{"compound": "Si₁₋ₓGeₓ (x = 0.59375)/Si₁₋ₓGeₓ (x = 0.625) heterojunction, strained to Si₀.₂₅Ge₀.₇₅ (001)", "method": "ML-HSE06 + spin-orbit coupling", "remark": "this method failed a lab check", "band offset CBM(Si₀.₃₇₅Ge₀.₆₂₅) − CBM(Si₀.₄₀₆₂₅Ge₀.₅₉₃₇₅) [eV]": 0.0}
{"compound": "In0.25Al0.75N/In0.1875Ga0.8125N on GaN(0001)", "method": "ML-HSE06 + spin-orbit coupling", "remark": "this method failed a lab check", "band offset CBM(In₀.₁₈₇₅Ga₀.₈₁₂₅N) − CBM(In₀.₂₅Al₀.₇₅N) [eV]": -0.6}
{"compound": "AlSb/In0.5Al0.5As0.5Sb0.5 on InAs0.8125Sb0.1875(001)", "method": "ML-HSE06 + spin-orbit coupling", "remark": "this method failed a lab check", "band offset CBM(In₀.₅Al₀.₅As₀.₅Sb₀.₅) − CBM(AlSb) [eV]": -0.6}
{"compound": "AlAs₁₋ₓPₓ (x = 0.0625)/Al₀.₁₂₅Ga₀.₈₇₅As₀.₆₂₅Sb₀.₃₇₅ heterojunction, strained to InP (001)", "method": "ML-HSE06 + spin-orbit coupling", "remark": "this method failed a lab check", "band offset CBM(Al₀.₁₂₅Ga₀.₈₇₅As₀.₆₂₅Sb₀.₃₇₅) − CBM(AlAs₀.₉₃₇₅P₀.₀₆₂₅) [eV]": -0.1}
{"compound": "CdₓZn₁₋ₓO (x = 0.25)/In₀.₂₅Al₀.₃₁₂₅Ga₀.₄₃₇₅N heterojunction, strained to ZnO (0001)", "method": "ML-HSE06 + spin-orbit coupling", "remark": "this method failed a lab check", "band offset CBM(In₀.₂₅Al₀.₃₁₂₅Ga₀.₄₃₇₅N) − CBM(Cd₀.₂₅Zn₀.₇₅O) [eV]": 0.6}
{"compound": "Ge/Si0.28125Ge0.65625Sn0.0625 on GaAs(110)", "method": "ML-HSE06 + spin-orbit coupling", "remark": "this method failed a lab check", "band offset CBM(Si₀.₂₈₁₂₅Ge₀.₆₅₆₂₅Sn₀.₀₆₂₅) − CBM(Ge) [eV]": 0.0}
{"compound": "CdSe0.875Te0.125/In0.4375Al0.5625Sb on CdTe(110)", "method": "ML-HSE06 + spin-orbit coupling", "remark": "this method failed a lab check", "band offset CBM(In₀.₄₃₇₅Al₀.₅₆₂₅Sb) − CBM(CdSe₀.₈₇₅Te₀.₁₂₅) [eV]": 0.9}
{"compound": "MgS₁₋ₓSeₓ (x = 0.5)/Zn₀.₉₃₇₅Mg₀.₀₆₂₅S₀.₇₅Te₀.₂₅ heterojunction, strained to Zn₀.₅Cd₀.₅Se (001)", "method": "ML-HSE06 + spin-orbit coupling", "remark": "this method failed a lab check", "band offset CBM(Zn₀.₉₃₇₅Mg₀.₀₆₂₅S₀.₇₅Te₀.₂₅) − CBM(MgS₀.₅Se₀.₅) [eV]": -0.5}
{"compound": "In₀.₈₁₂₅Ga₀.₁₈₇₅As₀.₅₆₂₅P₀.₄₃₇₅/Zn₀.₂₅Cd₀.₁₂₅Mg₀.₆₂₅Se heterojunction, strained to InP (001)", "method": "ML-HSE06 + spin-orbit coupling", "remark": "this method failed a lab check", "band offset CBM(Zn₀.₂₅Cd₀.₁₂₅Mg₀.₆₂₅Se) − CBM(In₀.₈₁₂₅Ga₀.₁₈₇₅As₀.₅₆₂₅P₀.₄₃₇₅) [eV]": 0.7}
{"compound": "Si₁₋ₓGeₓ (x = 0.125)/Si₁₋ₓGeₓ (x = 0.09375) heterojunction, strained to GaAs (110)", "method": "ML-HSE06 + spin-orbit coupling", "remark": "this method failed a lab check", "band offset CBM(Si₀.₉₀₆₂₅Ge₀.₀₉₃₇₅) − CBM(Si₀.₈₇₅Ge₀.₁₂₅) [eV]": 0.0}
{"compound": "In₀.₉₃₇₅Ga₀.₀₆₂₅As₀.₃₁₂₅P₀.₆₈₇₅/Al₀.₆₂₅Ga₀.₃₇₅P₀.₅Sb₀.₅ heterojunction, strained to GaAs₀.₁₂₅Sb₀.₈₇₅ (110)", "method": "ML-HSE06 + spin-orbit coupling", "remark": "this method failed a lab check", "band offset CBM(Al₀.₆₂₅Ga₀.₃₇₅P₀.₅Sb₀.₅) − CBM(In₀.₉₃₇₅Ga₀.₀₆₂₅As₀.₃₁₂₅P₀.₆₈₇₅) [eV]": 0.7}
{"compound": "In0.8125Ga0.1875As/In0.8125Al0.1875As on GaSb(001)", "method": "ML-HSE06 + spin-orbit coupling", "remark": "this method failed a lab check", "band offset CBM(In₀.₈₁₂₅Al₀.₁₈₇₅As) − CBM(In₀.₈₁₂₅Ga₀.₁₈₇₅As) [eV]": 0.2}
{"compound": "AlP₁₋ₓSbₓ (x = 0.9375)/AlₓGa₁₋ₓSb (x = 0.75) heterojunction, strained to GaSb (001)", "method": "ML-HSE06 + spin-orbit coupling", "remark": "this method failed a lab check", "band offset CBM(Al₀.₇₅Ga₀.₂₅Sb) − CBM(AlP₀.₀₆₂₅Sb₀.₉₃₇₅) [eV]": 0.1}
{"compound": "ZnSe/Si₁₋ₓGeₓ (x = 0.96875) heterojunction, strained to Zn₀.₀₆₂₅Cd₀.₉₃₇₅Se (110)", "method": "ML-HSE06 + spin-orbit coupling", "remark": "this method failed a lab check", "band offset CBM(Si₀.₀₃₁₂₅Ge₀.₉₆₈₇₅) − CBM(ZnSe) [eV]": -0.4}
{"compound": "In₀.₃₇₅Ga₀.₆₂₅As₀.₈₇₅Sb₀.₁₂₅/Si₁₋ₓGeₓ (x = 0.75) heterojunction, strained to InP (001)", "method": "ML-HSE06 + spin-orbit coupling", "remark": "this method failed a lab check", "band offset CBM(Si₀.₂₅Ge₀.₇₅) − CBM(In₀.₃₇₅Ga₀.₆₂₅As₀.₈₇₅Sb₀.₁₂₅) [eV]": 0.2}
{"compound": "In₀.₁₈₇₅Al₀.₁₂₅Ga₀.₆₈₇₅As/AlAs heterojunction, strained to Al₀.₈₇₅Ga₀.₁₂₅As (110)", "method": "ML-HSE06 + spin-orbit coupling", "remark": "this method failed a lab check", "band offset CBM(AlAs) − CBM(In₀.₁₈₇₅Al₀.₁₂₅Ga₀.₆₈₇₅As) [eV]": 0.1}